Approximate values from a learned model for possibly hypothetical materials (not calculations).

Q: What does ML-hybrid DFT (HSE06) give for tetragonal CaLa9Si6 (No. 87)?
A: The predicted E_g is 0.00 eV.

Q: What does ML-hybrid DFT (HSE06) give for LaLuGaB3O9 (P3)?
A: The predicted E_g is 6.87 eV.

Task: estimate the ML-hybrid DFT (HSE06) result for NpNH2 (Ia-3).
Answer: predicted E_g 1.62 eV

Q: What does ML-HSE06+D3 give for orthorhombic InNHF (No. 31)?
A: The predicted E_g is 2.71 eV.

Q: What does ML-hybrid DFT (HSE06) give for rhombohedral AtH7Pb2C6O5 (No. 167)?
A: The predicted E_g is 4.08 eV.

Q: What does ML-hybrid DFT (HSE06) give for BaY2F8 (C2)?
A: The predicted E_g is 9.50 eV.

Q: What does ML-hybrid DFT (HSE06) give for cubic Ag6V10Ti3Ge9 (No. 225)?
A: The predicted E_g is 0.00 eV.

Q: What does ML-hybrid DFT (HSE06) give for C13H8AgF3N4Se3S2 (P-1)?
A: The predicted E_g is 2.18 eV.